# Output of a DFT surrogate for known or invented materials (not simulated directly)

amorphous 23.7Nb2O5·20.1Ta2O5·38.8TiO2·17.3SiO2 by ML-r²SCAN (remark: a learned potential made the glass) => static relative permittivity ε_r 19.4
zinc diarsenide (ZnAs2) (space group P43212), As vacancy by ML-r²SCAN with HSE06 band edges (remark: further charges may be stable) => acceptor level (0/-1) above E_v 0.90 eV
Ta (space group Im-3m), dilute Ba solute by ML-r²SCAN => solution energy referenced to the solute's elemental chemical potential 5.01 eV
In0.5Al0.0625Ga0.4375As/AlAs0.25Sb0.75 on InAs0.9375Sb0.0625(001) by ML-HSE06 + spin-orbit coupling (remark: this method failed a lab check) => band offset VBM(In0.5Al0.0625Ga0.4375As) − VBM(AlAs0.25Sb0.75) 0.05 eV